Estimates, from a fitted model

Columns: ML-estimated thermal conductivity λ [W/(m K)]; ML-estimated ΔH_f [eV/atom]; ML-estimated linear expansion coefficient [10⁻⁶/K]
Cu3NbS3.7Te0.3 is 3.04 -0.68 11.4
SnSe0.03O1.97 is 62 -2.0 4.1
Na₃SiP₇ is 2.16 -0.41 17.8
EuMn₃S₄ is 2.14 -1.4 13.2
Ca3AlSb2.76As0.24 is 1.32 -1.0 14.6
Ca₃Al₁.₉₈Si₃Pd₀.₀₂O₁₂ is 7.6 -3.4 6.6
MgZnTe₄Cd₂ is 1.92 -0.64 6.1
W₃N₄Cl is 17.7 -0.46 7.7
MnAsS3 is 2.80 -0.53 14.0
KGa₃S₅ is 1.76 -1.1 14.6
RbTl₆B₂O₆F is 0.75 -1.5 21.8
Lu₅(SiN)₂ is 11.2 -1.2 9.5
NdGe₂HO₆ is 2.68 -2.4 8.2
Eu2CuSi2S7 is 1.48 -1.4 11.3
Ca₂Nb₁.₈Ru₀.₂O₇ is 1.86 -3.1 9.2
PrB₂.₉₂Ga₀.₀₈O₆ (space group C2/c) is 3.63 -3.1 11.0
Ca₃GaSb₃ is 1.48 -0.9 15.3
GdAl2Ag is 20.1 -0.43 14.4
Lu₂CuBr₈ is 0.89 -1.6 21.9
TbSbPt is 3.00 -1.3 9.8
Zr4RhBi2 is 6.2 -0.67 10.4
MnPSe₂.₉₅S₀.₀₅ is 6.1 -0.51 12.6
GaGeO3 is 18.1 -2.0 5.4
Li0.0135GaCu0.4365Ag0.5Te2 is 1.88 -0.33 9.0
Ca4Gd0.8Dy0.2B3O10 is 2.09 -3.3 7.2
Ba3Sb2 (space group P-3m1) is 1.04 -1.2 17.3
Nd₃TiFe₅O₁₃ is 2.86 -2.6 8.6
LiPb₂Br₅ (space group I4/mcm) is 0.381 -1.2 34.4
GeRhSe3 is 4.71 -0.45 10.8
Ba₀.₉₉Eu₀.₀₁O₁.₉₂ is 1.83 -2.2 24.2
Dy₁.₉La₀.₁Zr₂O₇ is 1.74 -3.8 8.7
Mg₂GaS₄Ag is 1.58 -1.2 5.5